Estimated by a model fitted to DFT

zinc-blende ZnSe (F-43m), Al on Zn's site next to Mo on Zn's site
functional: ML-estimated DFT-HSE06
remark: shallow levels aren't counted
charge-state transition level (2+/+) referenced to the VBM: 0.95 eV

wurtzite ZnO (P63mc), Be incorporated on the Zn sublattice complexed with Fe incorporated on the Zn sublattice
functional: ML-predicted DFT-HSE06
pairing energy (positive = bound) for Fermi level at the valence band maximum: -0.05 eV